Machine-learning estimates, not calculations

ML-predicted r2SCAN+rVV10 predicts that Fm-3m Au(110) on I-42d MgGeAs2(100) (remark: this method failed a lab check: work of separation) has a work of separation W_sep of 1.67 J/m^2.

ML-predicted r2SCAN+rVV10 predicts that a monoclinic TaSe3(001)/cubic Y2Ti2O7(110) junction (remark: this method failed a lab check: work of separation) has a work of separation W_sep of 0.37 J/m^2.

ML-predicted r2SCAN+rVV10 predicts that P-6m2 MoP(0001) on Pm-3m YbHg(111) has a work of separation W_sep of 2.91 J/m^2.

ML-predicted r2SCAN+rVV10 predicts that Pb(001) bonded to Ta2O5(110) (remark: this method failed a lab check: a work of adhesion's change between two substrates) has a work of separation W_sep of 0.63 J/m^2.

ML-predicted r2SCAN+rVV10 predicts that a cubic ScPd3(111)/cubic Tl2PtCl6(100) junction (remark: this method failed a lab check: work of separation) has a work of separation W_sep of 0.87 J/m^2.

ML-predicted r2SCAN+rVV10 gives a tetragonal NiSi3P4(100)/monoclinic YNbO4(010) junction a work of separation W_sep of 0.43 J/m^2.

ML-predicted r2SCAN+rVV10 gives an orthorhombic ScSi(111)/cubic NaF(100) junction (remark: this method failed a lab check: work of separation) a work of separation W_sep of 0.56 J/m^2.

ML-predicted r2SCAN+rVV10 gives Pm-3m TbZn(110) on P-3m1 Co2AlSi2(01-11) a work of separation W_sep of 2.76 J/m^2.

ML-predicted r2SCAN+rVV10 gives a cubic CoGa(110)/cubic TiC(100) junction a work of separation W_sep of 2.31 J/m^2.

ML-predicted r2SCAN+rVV10 gives P213 PtAl(111) on R-3m Sr2NBr(0001) (remark: this method failed a lab check: work of separation) a work of separation W_sep of 0.42 J/m^2.

ML-predicted r2SCAN+rVV10 predicts that a cubic Laves phase YNi2(110)/tetragonal Nb3Si(110) junction has a work of separation W_sep of 4.28 J/m^2.

ML-predicted r2SCAN+rVV10 gives a trigonal TiTe2(0001)/monoclinic HfO2(10-1) junction (remark: this method failed a lab check: work of separation) a work of separation W_sep of 0.38 J/m^2.

ML-predicted r2SCAN+rVV10 gives Nb(110) bonded to KCl(001) (remark: this method failed a lab check: a work of adhesion's change between two substrates) a work of separation W_sep of 0.41 J/m^2.

ML-predicted r2SCAN+rVV10 gives a cubic SrZrO3(100)/cubic Ge(111) junction a work of separation W_sep of 1.03 J/m^2.

ML-predicted r2SCAN+rVV10 predicts that a face-centered cubic Au(100)/A15 W(111) junction has a work of separation W_sep of 4.31 J/m^2.

ML-predicted r2SCAN+rVV10 gives an orthorhombic Cr3C2(001)/ε-Ni3N(0001) junction a work of separation W_sep of 4.71 J/m^2.

ML-predicted r2SCAN+rVV10 predicts that an orthorhombic CuTe(001)/orthorhombic Ag2GeS3(010) junction (remark: this method failed a lab check: work of separation) has a work of separation W_sep of 0.33 J/m^2.

ML-predicted r2SCAN+rVV10 gives a tetragonal WSi2(110)/ε-GaSe(0001) junction (remark: this method failed a lab check: work of separation) a work of separation W_sep of 0.53 J/m^2.

ML-predicted r2SCAN+rVV10 predicts that a cubic Ca(111)/orthorhombic Cs2S3(110) junction (remark: this method failed a lab check: work of separation) has a work of separation W_sep of 1.22 J/m^2.

ML-predicted r2SCAN+rVV10 gives P6222 TaGe2(10-11) on Pnma ZrPtGe(101) a work of separation W_sep of 2.8 J/m^2.

ML-predicted r2SCAN+rVV10 gives an orthorhombic LaGaO3(001)/orthorhombic Sr2Ta2O7(010) junction a work of separation W_sep of 1.2 J/m^2.

ML-predicted r2SCAN+rVV10 predicts that I4/mcm Mo5Si3(100) on Fm-3m Pb(100) has a work of separation W_sep of 2.34 J/m^2.

ML-predicted r2SCAN+rVV10 predicts that Pm-3m ErMg(111) on Pnma Ir2Si(100) has a work of separation W_sep of 4.5 J/m^2.

ML-predicted r2SCAN+rVV10 gives a body-centered cubic V(110)/cubic RbBr(100) junction (remark: this method failed a lab check: work of separation) a work of separation W_sep of 0.43 J/m^2.